# Values estimated by a neural network

When Mn6Si2Ni3SbSe6 (space group C2/m) is calculated with ML-r²SCAN+rVV10, the elastic constant (C11) is 121 GPa.
We ran ML-r²SCAN on Ca6La9Zr2Fe6 (space group R-3c) and found that its elastic constant (C11) is 51 GPa.
We ran ML-r²SCAN on ScW4 (space group I4/m) and found that its elastic constant (C11) is 361 GPa.
We ran ML-r²SCAN on La3Sc4Al2 (space group C2/m) and found that its elastic constant (C11) is 73 GPa.
We ran ML-r²SCAN on Ba4Ce3Be12Ge6 (space group P4/mbm) and found that its elastic constant (C11) is 122 GPa.
When Sc2HfN2 (space group R-3m) is calculated with ML-r²SCAN, the elastic constant (C11) is 334 GPa.
We ran ML-r²SCAN on V5Te2S2 (space group C2/m) and found that its elastic constant (C11) is 110 GPa.
When Li6TaVS8 (space group P-4m2) is calculated with ML-r²SCAN+rVV10, the elastic constant (C11) is 39 GPa.
When AsPd4In (space group Cmmm) is calculated with ML-r²SCAN, the elastic constant (C11) is 187 GPa.
When SrNa2SiSeS3 (space group P1) is calculated with ML-r²SCAN, the elastic constant (C11) is 61 GPa.
We ran ML-r²SCAN on Ba9In8Ge4P14 (space group P1) and found that its elastic constant (C11) is 83 GPa.
We ran ML-r²SCAN on TaRuB (space group Pbam) and found that its elastic constant (C11) is 485 GPa.
We ran ML-r²SCAN on CaLa3Al12 (space group Immm) and found that its elastic constant (C11) is 130 GPa.
When Cu4ScS4 (space group I-42m) is calculated with ML-r²SCAN, the elastic constant (C11) is 124 GPa.
We ran ML-r²SCAN on Mg5Co6S (space group Immm) and found that its elastic constant (C11) is 159 GPa.
We ran ML-r²SCAN+U on Cr2GaVO6 (space group R3) and found that its elastic constant (C11) is 382 GPa.
We ran ML-r²SCAN+U on SrZnNi2F8 (space group Cmmm) and found that its elastic constant (C11) is 193 GPa.
When Ta2V3Ge (space group P63/mmc) is calculated with ML-r²SCAN, the elastic constant (C11) is 291 GPa.
We ran ML-r²SCAN on PbCu3Ga2O8Cl2 (space group Ibam) and found that its elastic constant (C11) is 189 GPa.
We ran ML-r²SCAN on CsTi2SbO6 (space group P-1) and found that its elastic constant (C11) is 97 GPa.
We ran ML-r²SCAN on Ga2O2(SeO3) (space group C2/m) and found that its elastic constant (C11) is 154 GPa.
We ran ML-r²SCAN on Ti6Sn2I (space group P-62m) and found that its elastic constant (C11) is 161 GPa.
We ran ML-r²SCAN on Y2Pt3AuSi4 (space group P-4m2) and found that its elastic constant (C11) is 236 GPa.
We ran ML-r²SCAN on Pd8SnSe2 (space group C2/m) and found that its elastic constant (C11) is 176 GPa.